Neural-network predictions for possibly hypothetical materials (not first-principles results)

With ML-r²SCAN, we obtain for Ta$_2$Nb$_{21}$Ni$_{14}$Sn$_3$ [#8] an absorptive part of the interband relative permittivity at 1.25 eV of 44.3.